formula & space group & theory & average sound velocity [km/s] \\
\hline
YNa₃Sc₂S₆ & Pm & ML-r2SCAN meta-GGA & 3.88 \\
InRuSe2 & P-6m2 & ML-r2SCAN meta-GGA & 2.13 \\
BaCl₂ScPt & P4/mmm & ML-r2SCAN meta-GGA & 2.28 \\
Mn₁₂Cd₂IrPd₂₅ & R-3 & ML-r2SCAN meta-GGA & 2.59 \\
Ag₃S₄ & Fd-3m & ML-r2SCAN meta-GGA & 1.59 \\
CuFe(CO₃)₂ & P2₁ & ML-r2SCAN+U & 3.57 \\
HgAsSb & P-1 & ML-r2SCAN+rVV10 & 1.38 \\
AuGe₁₂ & Im-3m & ML-r2SCAN meta-GGA & 2.86 \\
SrRhAs₂ & Cmcm & ML-r2SCAN meta-GGA & 2.39 \\
Cd₃O₂S & Cc & ML-r2SCAN meta-GGA & 1.81 \\
ScPt3 & P63/mmc & ML-r2SCAN meta-GGA & 2.54 \\
Sr2MnAlSe5 & Cmc21 & ML-r2SCAN+rVV10 & 2.23 \\
Ca2FeGe2O7 & P21212 & ML-r2SCAN+U & 3.22 \\
Y3Zn2Ge4 & C2/m & ML-r2SCAN meta-GGA & 3.20 \\
ZnGeSe & P2₁/m & ML-r2SCAN+rVV10 & 2.45 \\
Ba₈Zr₇NbNi₇Pt & C2/m & ML-r2SCAN+rVV10 & 1.77 \\
ZrRh₄Al₅ & P4/mmm & ML-r2SCAN meta-GGA & 4.11 \\
Pd₃Bi₂ & P-6m2 & ML-r2SCAN meta-GGA & 1.43 \\
RbGe₃RhS₉ & P2₁/c & ML-r2SCAN+rVV10 & 2.23 \\
SiMnPd6 & P4/mmm & ML-r2SCAN meta-GGA & 2.54 \\
V4As3 & I-43d & ML-r2SCAN meta-GGA & 3.86 \\
HgAg3H2 & Cmmm & ML-r2SCAN meta-GGA & 1.50 \\
Ti₃GeRu₄ & Pmmm & ML-r2SCAN meta-GGA & 4.09 \\
ZrCo₆Al₆ & Imm2 & ML-r2SCAN meta-GGA & 4.46 \\
SrRh₄Sn₆ & I-42m & ML-r2SCAN meta-GGA & 2.87 \\
Ca3LaMn4O12 & Pm & ML-r2SCAN+U & 4.72 \\
FeIrRu13 & Cm & ML-r2SCAN meta-GGA & 4.24 \\
CaRhAlSb₂ & I-4m2 & ML-r2SCAN meta-GGA & 1.86 \\
Nb2HfNi3 & Cmmm & ML-r2SCAN meta-GGA & 2.53 \\
La₃Ir₂Cu₂Si₄ & Immm & ML-r2SCAN meta-GGA & 3.33 \\
KRu₂As₂ & I4/mmm & ML-r2SCAN meta-GGA & 2.41 \\
NiTiWO6 & P-31c & ML-r2SCAN+U & 3.87 \\